Approximate values from a learned model (not first-principles results).

RhSi on GaAs(110)
functional: ML-r2SCAN with HSE06 band edges
remark: this method failed a lab check
electron Schottky barrier: 0.67 eV

Nb3Pt on AlGaAs2(001)
functional: ML-r2SCAN with HSE06 band edges
remark: this method failed a lab check
electron Schottky barrier: 0.85 eV